a-PTaO4 in contact with InGaAs2 | ML-r2SCAN with hybrid band edges (remark: a learned potential made the glass; this method failed a lab check) | conduction band offset of PTaO4 with respect to InGaAs2: 2.5 eV
a-Si0.7La0.3O1.85 in contact with InGaSb2 | ML-r2SCAN with hybrid band edges (remark: a learned potential made the glass; this method failed a lab check) | conduction band offset of Si0.7La0.3O1.85 with respect to InGaSb2: 4.0 eV
a-Ga0.6Al0.4O1.5 in contact with 4H-SiC | ML-r2SCAN with hybrid band edges (remark: a learned potential made the glass; this method failed a lab check) | conduction band offset of Ga0.6Al0.4O1.5 with respect to 4H-SiC: -0.5 eV
a-Sc0.6Zr0.4O1.7 in contact with 4H-SiC | ML-r2SCAN with hybrid band edges (remark: a learned potential made the glass; this method failed a lab check) | conduction band offset of Sc0.6Zr0.4O1.7 with respect to 4H-SiC: 0.5 eV